Estimated by a model fitted to DFT

tetragonal Ta$_2$Se(001) covered by bcc K(100) | ML-r2SCAN+rVV10 | separation work: 0.63 J/m^2
orthorhombic Sr$_3$GeO(100) covered by cubic LuPd(100) | ML-r2SCAN+rVV10 (remark: this method failed a lab check: work of separation) | separation work: 1.39 J/m^2
Cmcm TiSi2(010) on Pm-3m TiRu(100) | ML-r2SCAN+rVV10 | separation work: 4.82 J/m^2
trigonal CaI$_2$(0001) covered by cubic CaS(100) | ML-r2SCAN+rVV10 | separation work: 0.22 J/m^2